Surrogate-model predictions

Task: estimate the ML-estimated HSE result for the Fe-La pair (Feᵢ–La(Hf)) in HfO₂ (space group Pca2₁).
Answer: Eb (positive if bound) for neutral pair from neutral constituents 3.34 eV

Q: What does ML-estimated HSE give for the Cl-Cl pair (Cl(C)–Cl(C)) in beta-CSi?
A: The Eb (positive if bound) for (Cl(C)-Cl(C))⁶⁺ from Cl(C)³⁺ + Cl(C)³⁺ is -3.25 eV.

Q: What does ML-predicted HSE give for the F-Cd pair (F(O)–Cd(Y)) in cubic O₃Y₂ (space group Ia3̄)?
A: The Eb (positive if bound) for (Cd(Y)-F(O))²⁻ from Cd(Y)⁻ + F(O)⁻ is 0.79 eV.

Task: estimate the ML-HSE result for vanadium hopping between interstitial positions in tetragonal O₂Zr (q=+2).
Answer: migration barrier 2.32 eV

Q: What does ML-predicted HSE give for the Ge-Ag pair (Ge(Ga)–Ag(Ga)) in GaN (remark: shallow levels aren't counted)?
A: The (0/+) charge transition level above the VBM is 0.5 eV.

Task: estimate the surrogate HSE result for the Sn-C pair (Sn(Al)–C(N)) in AlN (remark: shallow levels aren't counted).
Answer: (0/+) charge transition level above the VBM 0.91 eV

Q: What does ML-predicted HSE give for Be on Al's site next to Sn on Al's site in α-Al2O3 (space group R-3c)?
A: The Eb (positive if bound) for (Be(Al)-Sn(Al))²⁻ from Be(Al)⁻ + Sn(Al)⁻ is -0.11 eV.

Q: What does estimated HSE give for the O-vacancy pair (Oᵢ–V(Ga)) in beta-Ga₂O₃?
A: The Eb (positive if bound) for (V(Ga)-Oᵢ)²⁻ from V(Ga)²⁻ + Oᵢ⁰ is 1.55 eV.

Task: estimate the estimated HSE result for Ca on Si's site next to Zr on Si's site in α-quartz SiO2 (space group P3221).
Answer: Eb (positive if bound) for Fermi level at the conduction band minimum -0.28 eV

Task: estimate the surrogate HSE result for Si on Ge's site next to interstitial Ni in alpha-quartz GeO2 (space group P3121).
Answer: Eb (positive if bound) for neutral pair from neutral constituents -0.02 eV